Values estimated by a neural network for materials that may not exist (not first-principles results).

We ran ML-DD-RSH-CAM on $\mathrm{Sn_{In}}$ in Ag$_{2}$AlInSe$_{4}$ (I$\bar{4}$, No. 82) (remark: further charges may be stable) and found that its transition level above valence band (+1/0) is 1.8 eV.